Sc2TeO6 (P321)
functional: ML-r2SCAN meta-GGA
bulk modulus: 162 GPa

c-BN (001) contacted by BeCo
functional: ML-r2SCAN meta-GGA
interface energy: 3.30 J/m²

TiCuSr2Se5 (Cmc2_1)
functional: ML-r²SCAN+rVV10
plasma frequency: 1.62 eV

TiCuSe2 (R3m)
functional: ML-PBEsol + spin-orbit coupling
resistivity at 300 K: 110 μΩ cm

film of BaAgSb (10-10) (P6_3/mmc) on boron nitride (0001) (P6_3/mmc)
functional: ML-r²SCAN+rVV10
remark: this method failed a lab check
work of separation: 0.25 J/m²

Li4Ge2Si3O12 (R-3c)
functional: ML-r²SCAN and HSE06
electronic permittivity: 2.77

Co3GaPr2(111) surface (Pnma)
functional: ML-r2SCAN meta-GGA
surface energy: 1.16 J/m²

PtIr3Nb6Ta3Zr3 (P31m)
functional: ML-r2SCAN meta-GGA
formation energy: -0.52 eV per atom